Calculated results with some random noise added

Q: What does approximate hybrid DFT (HSE06) give for oxygen at an interstitial site adjacent to a substitutional nitrogen impurity (O_i–N_Si) in diamond cubic silicon (No. 227)?
A: The pairing energy for E_F at midgap (positive means attraction) is 0.87 eV.

Task: estimate the approximate hybrid DFT (HSE06) result for Y on Hf's site in monoclinic HfO2 (P21/c).
Answer: trap level E_t − E_v (0/-) 0.31 eV

Q: What does approximate hybrid DFT (HSE06) give for interstitial oxygen adjacent to lanthanum incorporated on the aluminum sublattice (O_i–La_Al) in corundum (aluminium oxide)?
A: The pairing energy for neutral defects (positive means attraction) is 0.78 eV.

Q: What does approximate hybrid DFT (HSE06) give for carbon incorporated on the nitrogen sublattice adjacent to boron incorporated on the aluminum sublattice (CN–BAl) in wurtzite aluminum nitride (No. 186)?
A: The pairing energy for E_F at the CBM (positive means attraction) is 0.06 eV.

Q: What does approximate hybrid DFT (HSE06) give for a silicon antisite on the nitrogen site adjacent to phosphorus incorporated on the silicon sublattice (SiN–PSi) in beta-silicon nitride (remark: P_Si–Si_N(-2) can rearrange into a lower defect; P_Si–Si_N can rearrange into a lower defect)?
A: The pairing energy for (P_Si–Si_N)^2- formed from P_Si^- + Si_N^- (positive means attraction) is 3.16 eV.

Q: What does approximate hybrid DFT (HSE06) give for gallium incorporated on the indium sublattice adjacent to fluorine incorporated on the oxygen sublattice (GaIn–FO) in c-indium sesquioxide?
A: The pairing energy for neutral defects (positive means attraction) is -0.14 eV.

Task: estimate the approximate hybrid DFT (HSE06) result for Al on Ga's site next to N on O's site in β-Ga2O3 (C2/m) (remark: Al_Ga–N_O(+3) has rearranged away from the named sites).
Answer: trap level E_t − E_v (3+/+) 0.84 eV

Q: What does approximate hybrid DFT (HSE06) give for scandium incorporated on the zirconium sublattice adjacent to fluorine incorporated on the oxygen sublattice (ScZr–FO) in monoclinic zirconium oxide (No. 14)?
A: The pairing energy for (F_O–Sc_Zr)^+ formed from F_O^+ + Sc_Zr^0 (positive means attraction) is 0.59 eV.

Task: estimate the approximate hybrid DFT (HSE06) result for a vacancy adjacent to a substitutional magnesium impurity (VC–MgC) in cubic carbon (No. 227).
Answer: pairing energy for (Mg_C–Va_C)^- formed from Mg_C^- + Va_C^0 (positive means attraction) 8.8 eV

Task: estimate the approximate hybrid DFT (HSE06) result for boron incorporated on the carbon sublattice adjacent to boron incorporated on the carbon sublattice (BC–BC) in beta-silicon carbide.
Answer: trap level E_t − E_v (-/2-) 1.93 eV

Task: estimate the approximate hybrid DFT (HSE06) result for a vacant yttrium site adjacent to a vacant oxygen site (VY–VO) in cubic yttrium(III) oxide (remark: at or just beyond a band edge in HSE06).
Answer: trap level E_t − E_v (3-/4-) 6.17 eV